Rough figures, taken from calculations and perturbed at random

crystal	symmetry	system	theory	transition level above valence band (+1/0) [eV]
4H-SiC	P63mc	As on the Si sublattice as a nearest neighbour of the N_C substitutional defect	approximate HSE06	1.83